Machine-learning estimates, not calculations

ML-predicted r2SCAN+rVV10 gives Fm-3m Pb(111) on C2/m Nb2Se(100) a work of separation of 1.31 J/m².
ML-predicted r2SCAN+rVV10 gives Fm-3m HfN(100) on C2/m Sc2Si2O7(010) (remark: this method failed a lab check: work of separation) a work of separation of 1.85 J/m².
ML-predicted r2SCAN+rVV10 predicts that Pm-3m ZrRu(100) on C2/m In2Ge2O7(010) (remark: this method failed a lab check: work of separation) has a work of separation of 3.13 J/m².
ML-predicted r2SCAN+rVV10 predicts that a P-6m2 ZrTe(11-20)/Pnnm RuP2(010) junction (remark: this method failed a lab check: work of separation) has a work of separation of 1.88 J/m².
ML-predicted r2SCAN+rVV10 gives Pm-3m PrCd(111) on I4/mmm TiAl3(001) a work of separation of 2.31 J/m².
ML-predicted r2SCAN+rVV10 predicts that a Pm-3m TbHg(110)/R-3m NiCl2(0001) junction (remark: this method failed a lab check: work of separation) has a work of separation of 0.86 J/m².
ML-predicted r2SCAN+rVV10 gives a Pm-3m CsPbBr3(100)/R-3c LaAlO3(01-12) junction a work of separation of 1.08 J/m².
ML-predicted r2SCAN+rVV10 gives P6322 Ni3N(0001) on P21/m PbTi3O7(001) (remark: this method failed a lab check: work of separation) a work of separation of 1.67 J/m².
ML-predicted r2SCAN+rVV10 predicts that Pnma GeS(100) on R3c LiNbO3(11-20) has a work of separation of 0.29 J/m².
ML-predicted r2SCAN+rVV10 predicts that Rh(001) deposited on Ta3N5(011) (remark: this method failed its lab check) has a work of separation of 2.57 J/m².
ML-predicted r2SCAN+rVV10 predicts that P6/mmm AlB2(10-12) on I4/mmm Pt2Si(101) has a work of separation of 2.63 J/m².
ML-predicted r2SCAN+rVV10 predicts that Ni(001) deposited on N-terminated Ta2N(−12−11) (remark: this method has passed no lab check, and failed one on pairs that react) has a work of separation of 4.21 J/m².